# ML estimates for known or invented materials

K3CuCo2Si2O8 (space group P-1)
functional: ML-r2SCAN+rVV10
shear modulus: 23 GPa

Li(110) on TaN-ended TaN(10−11) (tungsten carbide structure)
functional: ML-r2SCAN+rVV10
remark: this method failed a lab check
work of separation: 2.2 J/m²

GaAs0.25Sb0.75/In0.0625Al0.9375As0.125P0.875 interface, strained to GaP (110)
functional: ML-HSE06 with spin–orbit coupling
remark: this method failed a lab check
electron barrier from the first layer into the second: 0.1 eV

zinc blende-type boron arsenide (110) covered by iridium(001)
functional: ML-r2SCAN+rVV10 with HSE06 band edges
electron barrier: 1.6 eV